Sr4ZrO6 (space group R-3c) by ML-DD-r2SCANH with spin-orbit coupling → estimated band gap 6.48 eV
triclinic Cu2InAlSe2O2 (space group #1) by ML-GW (G0W0 from HSE06) → estimated band gap 1.16 eV